Bi11Te9As3Pt2O8 in P2/m, monoclinic; ML-r²SCAN; spin-orbit-corrected cohesive energy E_coh: 3.01 eV/atom
Rb3Sn2Si3P6 in I-43m; ML-r²SCAN; spin-orbit-corrected cohesive energy E_coh: 3.48 eV/atom
Ca(ZnO3)2 in P21/c, monoclinic; ML-r²SCAN; spin-orbit-corrected cohesive energy E_coh: 3.78 eV/atom
V3MoWO12 in I4/mmm; ML-r²SCAN; spin-orbit-corrected cohesive energy E_coh: 5.96 eV/atom
Ca3Ag4Sn7 in C2/m, monoclinic; ML-r²SCAN; spin-orbit-corrected cohesive energy E_coh: 3.09 eV/atom
YScCu4 in Cmmm; ML-r²SCAN; spin-orbit-corrected cohesive energy E_coh: 4.14 eV/atom
Ca6Ti4Al2AgPt9W8 in P-4m2, tetragonal; ML-r²SCAN; spin-orbit-corrected cohesive energy E_coh: 5.54 eV/atom
Cs2Tl2CdCl6 in P-1, triclinic; ML-r2SCAN+rVV10; spin-orbit-corrected cohesive energy E_coh: 2.88 eV/atom
PbMgOsO5 in C2/c, monoclinic; ML-r²SCAN; spin-orbit-corrected cohesive energy E_coh: 4.80 eV/atom
RhAsSe4 in C2/c, monoclinic; ML-r2SCAN+rVV10; spin-orbit-corrected cohesive energy E_coh: 3.38 eV/atom
ScPd4Au3 in I4/mmm; ML-r²SCAN; spin-orbit-corrected cohesive energy E_coh: 4.42 eV/atom
KLiHfTe3 in P21/m; ML-r2SCAN+rVV10; spin-orbit-corrected cohesive energy E_coh: 3.72 eV/atom
Eu(SeO3)Cl in Pnma, orthorhombic; ML-r²SCAN; spin-orbit-corrected cohesive energy E_coh: 4.36 eV/atom
La6PdAg5 in Immm, orthorhombic; ML-r²SCAN; spin-orbit-corrected cohesive energy E_coh: 3.84 eV/atom
PtPd2SbAs in P4/nmm; ML-r²SCAN; spin-orbit-corrected cohesive energy E_coh: 4.07 eV/atom
MgScHfS4 in Imma, orthorhombic; ML-r²SCAN; spin-orbit-corrected cohesive energy E_coh: 5.16 eV/atom
Sr6Mg6AlZn3Au3 in P4/nbm; ML-r²SCAN; spin-orbit-corrected cohesive energy E_coh: 2.44 eV/atom
Nb2Tl3Te6Se in I-43d; ML-r2SCAN+rVV10; spin-orbit-corrected cohesive energy E_coh: 3.32 eV/atom
K2RuCl8 in C2/m; ML-r2SCAN+rVV10; spin-orbit-corrected cohesive energy E_coh: 2.89 eV/atom
TiGaCo2SiRh in P4/nmm, tetragonal; ML-r²SCAN; spin-orbit-corrected cohesive energy E_coh: 5.06 eV/atom
LaCu2Al in R-3m; ML-r²SCAN; spin-orbit-corrected cohesive energy E_coh: 4.11 eV/atom
Ti8Ga7Bi2Sb3Rh4 in P2, monoclinic; ML-r²SCAN; spin-orbit-corrected cohesive energy E_coh: 4.30 eV/atom
Mg4PdIn3 in P4/mmm; ML-r²SCAN; spin-orbit-corrected cohesive energy E_coh: 2.51 eV/atom
Co5Rh6Pt in Cmmm, orthorhombic; ML-r²SCAN; spin-orbit-corrected cohesive energy E_coh: 5.00 eV/atom
LaGa4In in F-43m, cubic; ML-r²SCAN; spin-orbit-corrected cohesive energy E_coh: 3.14 eV/atom
Zr6Mn17Zn2Ge3N7 in R3m, rhombohedral; ML-r²SCAN; spin-orbit-corrected cohesive energy E_coh: 4.54 eV/atom
HfZrMn4 in R3m, rhombohedral; ML-r²SCAN; spin-orbit-corrected cohesive energy E_coh: 4.25 eV/atom
Hf6V3Ga6Pt in P21, monoclinic; ML-r²SCAN; spin-orbit-corrected cohesive energy E_coh: 5.08 eV/atom
NbMo4 in C2/m; ML-r²SCAN; spin-orbit-corrected cohesive energy E_coh: 5.87 eV/atom
Ti2NbPd9 in P4/mmm, tetragonal; ML-r²SCAN; spin-orbit-corrected cohesive energy E_coh: 4.94 eV/atom
MgLiPtCu in Fmmm, orthorhombic; ML-r²SCAN; spin-orbit-corrected cohesive energy E_coh: 3.56 eV/atom
HfRhAs in Pnma, orthorhombic; ML-r²SCAN; spin-orbit-corrected cohesive energy E_coh: 5.71 eV/atom